Within ML-r2SCAN+rVV10, the WO3(001) (monoclinic tungsten trioxide structure)–Sn(100) interface (remark: this method failed a lab check) is found to have a work of separation of 0.6 J/m². Pt(111) on W5Si3(101) (W5Si3 structure) was studied in ML-r2SCAN+rVV10 (remark: this method failed a lab check), where its work of separation equals 4.8 J/m². Within ML-r2SCAN+rVV10, the MgF2(100) (rutile structure)–Cu(111) interface (remark: this method failed a lab check) is found to have a work of separation of 0.3 J/m². the TaSi2(10−11) (C40 structure)–Pd(001) interface was studied in ML-r2SCAN+rVV10 (remark: this method failed a lab check), where its work of separation equals 4.5 J/m². Within ML-r2SCAN+rVV10, Pb(111) on MgCO3(10−14) (calcite structure) (remark: this method failed a lab check) is found to have a work of separation of 0.3 J/m². the Sr-terminated SrHfO3(101) (orthorhombic perovskite structure)–Sr(111) interface was studied in ML-r2SCAN+rVV10 (remark: this method failed a lab check), where its work of separation equals 0.9 J/m². Within ML-r2SCAN+rVV10, the Ti-terminated Ti3AlC2(0001) (312 MAX structure)–Na(110) interface (remark: this method failed a lab check) is found to have a work of separation of 1.4 J/m². Hf(0001) on Mo2B(101) (CuAl2 structure) was studied in ML-r2SCAN+rVV10 (remark: this method failed a lab check), where its work of separation equals 4.9 J/m². Within ML-r2SCAN+rVV10, the Zr-terminated Zr2SnC(0001) (211 MAX structure)–Co(0001) interface (remark: this method failed a lab check) is found to have a work of separation of 4.5 J/m². the YF3(001) (β-YF3 structure)–Pt(001) interface was studied in ML-r2SCAN+rVV10 (remark: this method failed a lab check), where its work of separation equals 0.7 J/m². Within ML-r2SCAN+rVV10, the Pt-terminated PtCoO2(0001) (delafossite structure)–V(110) interface (remark: this method failed a lab check) is found to have a work of separation of 6.6 J/m². Within ML-r2SCAN+rVV10, the IrO2(110) (rutile structure)–CuAu(101) interface (remark: this method failed a lab check) is found to have a work of separation of 2.0 J/m².